Approximate values from a learned model for known or invented materials (not simulated directly):

ML-DFT (r2SCAN) run on Hf5ZnPb3 (0001) surface [P63/mcm, #193] finished: work function φ = 3.59 eV
ML-DFT (r2SCAN) run on NpHfN2 [P4/mmm], (210) surface finished: work function φ = 2.62 eV
ML-DFT (r2SCAN) run on LiMgAg3 (30-1) surface [P21/m, #11] finished: work function φ = 3.91 eV
ML-DFT (r2SCAN) run on Pd3Al5 [R-3m], (02-21) surface finished: work function φ = 4.38 eV
ML-DFT (PBEsol) run on NbWTc2 (221) surface [Fm-3m, #225] finished: work function φ = 4.21 eV
ML-r2SCAN+rVV10 run on AgAu2GeSe4 (001) surface [I222, #23] finished: work function φ = 5.55 eV
ML-DFT (r2SCAN) run on La2CrN3 (110) surface [Immm, #71] finished: work function φ = 3.09 eV
ML-DFT (r2SCAN) run on Ba4MgIn2Tc (11-20) surface [R3, #146] finished: work function φ = 2.29 eV